Ca2Al2O2S3 in C2/m / ML-r2SCAN meta-GGA / shear modulus: 33 GPa
In₀.₆₈₇₅Ga₀.₃₁₂₅As–In₀.₆₂₅Al₀.₃₇₅P heterointerface, (001) orientation, at the in-plane lattice constant of GaAs / ML-HSE06+SOC (remark: this method failed a lab check) / conduction band offset (In₀.₆₂₅Al₀.₃₇₅P relative to In₀.₆₈₇₅Ga₀.₃₁₂₅As): 0.8 eV
amorphous Ta–Al–Ba–Y–O (12.5 at.% Ta, 12.5 at.% Al, 8.1 at.% Ba, 3.7 at.% Y and 63.4 at.% O) / ML-r²SCAN+rVV10 (remark: a learned potential made the glass) / tensile modulus: 80 GPa
PdIrCo₁₄(100) surface in Amm2 / ML-r2SCAN meta-GGA / *COOH adsorption energy ΔE from r2SCAN: -1.4 eV
Ce₂Cu₂Cd in C2/m / ML-r2SCAN meta-GGA / ω_p: 2.3 eV
Rb₂Er₂Sc₃PO₁₁(201̄) surface in Cm, from the bulk band edges / ML-r2SCAN meta-GGA (remark: 4f levels left out) / IP: 5.0 eV
WTe₉O₃₀ in R3̄, Te_W / ML-HSE06 hybrid DFT (remark: further charges may be stable) / acceptor ionization energy (-1/0): 2.8 eV
amorphous NbBNH (atomic ratio Nb:B:N:H = 25:57:15:3, 2.046 g/cm3) / ML-r²SCAN+rVV10 (remark: a learned potential made the glass) / tensile modulus: 218 GPa
Cs₂Cd₃Se₄(001) surface in Ibam / ML-r2SCAN meta-GGA / IP: 3.2 eV
amorphous Si64La36 oxide / ML-r2SCAN meta-GGA (remark: a learned potential made the glass) / ε(0): 11
Nd₃Pt₄ in R3̄ / ML-r2SCAN meta-GGA / bulk modulus B: 110 GPa
ordered GeSe₀.₈₇₅S₀.₁₂₅ in P1̄, F_S, growth conditions most conducive to defect formation / ML-r²SCAN+rVV10 with HSE06 band edges (remark: further charges may be stable) / midgap formation energy: 1.4 eV
ordered CoGe₀.₂₅Si₀.₇₅ in R3m / ML-DFT (PBEsol) / intrinsic resistivity at 300 K: 13 μΩ-cm
Li3MoO4 in P212121 / ML-r²SCAN+U / electron effective mass m*: 8 m_e
Pd(111) on CaTiO3(100) (orthorhombic perovskite structure) / ML-r²SCAN+rVV10 with HSE06 band edges / E_c − E_F at the interface: 0.6 eV
Li₂GdSnO₃N in Cm / ML-r2SCAN meta-GGA / shear modulus: 60 GPa
YRh(010) surface in Cmcm / ML-r2SCAN meta-GGA / meta-GGA (r2SCAN) adsorption energy for *O: -1.6 eV
Al₃Au gate electrode on a-SiO₂ / ML-r2SCAN meta-GGA (remark: a learned potential made the glass) / unrelaxed work of adhesion: 0.9 J m⁻²
ScIn₇Bi₂O₁₅ in P1 / ML-r2SCAN meta-GGA / electron effective mass m*: 1.0 m_e
BaGa₂GeO₆ in C2/c / ML-r2SCAN meta-GGA / shear modulus: 27 GPa
Ba2AlSbS5 in Pnma / ML-r²SCAN+rVV10 / bulk modulus B: 34 GPa
Li₂Zn₅In₅Ag₃S₁₅ in Pc / an ML model of an optimally tuned hybrid with spin-orbit coupling / predicted band gap E_g: 2.7 eV
Ti₃MnC₂H in Pbcm / ML-r2SCAN meta-GGA / intrinsic resistivity at 300 K: 51 μΩ-cm
CuFe2InSe4 in I-42m, (114) surface, from the bulk band edges / ML-r2SCAN meta-GGA / IP: 5.2 eV